Estimated by a model fitted to DFT

formula & method & remark & result \\
\hline
Al3Sc(111) on WSi2(110) (molybdenum disilicide structure) & ML-predicted r²SCAN+rVV10 & this method has passed no lab check, and failed one on pairs that react & interfacial cleavage energy 2.96 J/m² \\
Y(0001) on LaOCl(001) (matlockite structure) & ML-predicted r²SCAN+rVV10 & this method failed a lab check: a work of adhesion's change between two substrates & interfacial cleavage energy 0.76 J/m² \\
AlInP$_{2}$(112) (P-4m2) [zincblende (110)]/BaZrO$_{3}$(110) (Pm-3m) interface & ML-predicted r²SCAN+rVV10 & - & work of separation (WoS) 1.52 J/m² \\
ZnCN$_{2}$(110) (I-42d)/TmOI(001) (P4/nmm) interface & ML-predicted r²SCAN+rVV10 & - & work of separation (WoS) 0.23 J/m² \\
RbI(100) (Fm-3m)/Sr$_{3}$P$_{2}$O$_{8}$(01-15) (R-3m) interface & ML-predicted r²SCAN+rVV10 & - & work of separation (WoS) 0.54 J/m² \\
P4/mbm Nb3Si2(100) on Pnma Sr2Si(100) & ML-predicted r²SCAN+rVV10 & this method failed a lab check: work of separation & work of separation (WoS) 1.71 J/m² \\
SmRh(100) (Pm-3m)/Mo$_{2}$N(001) (I4$_{1}$/amd) interface & ML-predicted r²SCAN+rVV10 & - & work of separation (WoS) 3.85 J/m² \\
olivine-structured BeAl$_{2}$O$_{4}$(101) with a Tl(0001) overlayer & ML-predicted r²SCAN+rVV10 & this method failed a lab check: a work of adhesion's change between two substrates & interfacial cleavage energy 0.64 J/m² \\
Re(0001) (P6$_{3}$/mmc)/ScPt$_{3}$(111) (Pm-3m) interface & ML-predicted r²SCAN+rVV10 & - & work of separation (WoS) 5.11 J/m² \\
TaRu(110) (P4/mmm)/Bi$_{2}$O$_{2}$Se(112) (I4/mmm) interface & ML-predicted r²SCAN+rVV10 & this method failed a lab check: work of separation & work of separation (WoS) 2.56 J/m² \\
Ru(0001) (P6$_{3}$/mmc)/Ag$_{2}$BaGeS$_{4}$(100) (I-42m) interface & ML-predicted r²SCAN+rVV10 & this method failed a lab check: work of separation & work of separation (WoS) 1.8 J/m² \\
NiAl(110) (Pm-3m)/HfRu(111) (Pm-3m) interface & ML-predicted r²SCAN+rVV10 & - & work of separation (WoS) 4.12 J/m² \\
Fm-3m Pd(111) on I4/mmm ZrAl3(001) & ML-predicted r²SCAN+rVV10 & - & work of separation (WoS) 4.86 J/m² \\
P-6m2 LiPd(0001) on P-3m1 Sm2O2S(01-11) & ML-predicted r²SCAN+rVV10 & this method failed a lab check: work of separation & work of separation (WoS) 1.67 J/m² \\
Ti(10-11) (P6$_{3}$/mmc)/AlGaN$_{2}$(100) (Pmc2$_{1}$) [wurtzite (11-20)] interface & ML-predicted r²SCAN+rVV10 & this method failed a lab check: work of separation & work of separation (WoS) 3.45 J/m² \\
R-3 Mo3Te4(10-11) on Pm-3n Mo3Ge(110) & ML-predicted r²SCAN+rVV10 & - & work of separation (WoS) 2.59 J/m² \\
CoGa(110) (Pm-3m)/K$_{2}$S$_{3}$(110) (Cmc2$_{1}$) interface & ML-predicted r²SCAN+rVV10 & this method failed a lab check: work of separation & work of separation (WoS) 0.85 J/m² \\
Na(110) (Im-3m)/GeS(100) (Pnma) interface & ML-predicted r²SCAN+rVV10 & this method failed a lab check: work of separation & work of separation (WoS) 0.61 J/m² \\
SiTe$_{2}$(01-11) (P-3m1)/Cd(0001) (P6$_{3}$/mmc) interface & ML-predicted r²SCAN+rVV10 & - & work of separation (WoS) 0.48 J/m² \\
P63/mmc Hf(10-10) on Fm-3m HgPo(100) & ML-predicted r²SCAN+rVV10 & - & work of separation (WoS) 2.83 J/m² \\
I4/mmm SrGa4(103) on P63/mmc AuSn(10-10) & ML-predicted r²SCAN+rVV10 & - & work of separation (WoS) 1.27 J/m² \\
LuIr$_{2}$(111) (Fd-3m)/Pt$_{2}$Si$_{3}$(0001) (P6$_{3}$/mmc) interface & ML-predicted r²SCAN+rVV10 & - & work of separation (WoS) 3.87 J/m² \\
anti-CdI2-structured Ta$_{2}$C(01−11) with a Rh(111) overlayer & ML-predicted r²SCAN+rVV10 & this method has passed no lab check, and failed one on pairs that react & interfacial cleavage energy 5 J/m² \\
R-3m LiRhO2(10-14) on R-3 Y6WO12(11-20) & ML-predicted r²SCAN+rVV10 & - & work of separation (WoS) 1.37 J/m² \\
Co$_{2}$FeAl(100) (Fm-3m)/ZrCl$_{2}$(0001) (R3m) interface & ML-predicted r²SCAN+rVV10 & this method failed a lab check: work of separation & work of separation (WoS) 0.68 J/m² \\
anti-CdI2-structured Nb$_{2}$C(01−12) with a Ti(0001) overlayer & ML-predicted r²SCAN+rVV10 & this method has passed no lab check, and failed one on pairs that react & interfacial cleavage energy 4.07 J/m² \\
Fe$_{3}$Al(100) (Fm-3m)/NbIr$_{3}$(110) (Pm-3m) interface & ML-predicted r²SCAN+rVV10 & - & work of separation (WoS) 5.67 J/m² \\
Ia-3 Tm2O3(110) on P4/nmm LaSF(001) & ML-predicted r²SCAN+rVV10 & - & work of separation (WoS) 0.82 J/m² \\
SiGe(110) (F-43m)/Y$_{6}$WO$_{12}$(11-20) (R-3) interface & ML-predicted r²SCAN+rVV10 & - & work of separation (WoS) 1.07 J/m² \\
CuInSe$_{2}$(101) (I-42d)/KHoS$_{2}$(0001) (R-3m) interface & ML-predicted r²SCAN+rVV10 & - & work of separation (WoS) 0.28 J/m² \\
IrSi(010) (Pnma)/V$_{3}$B$_{2}$(110) (P4/mbm) interface & ML-predicted r²SCAN+rVV10 & - & work of separation (WoS) 4.93 J/m² \\
MgCu$_{2}$(110) (Fd-3m)/ScRh$_{3}$(111) (Pm-3m) interface & ML-predicted r²SCAN+rVV10 & - & work of separation (WoS) 3.3 J/m² \\